# Predictions of a model fitted to DFT for known or invented materials

Task: estimate the ML-r2SCAN result for Y12Li6Te(110) surface in Im-3.
Answer: γ_surf 0.85 J/m2

Q: What does ML-r2SCAN+U give for CdTeF6 in R-3?
A: The hole effective mass mh* is 1.60 m_e.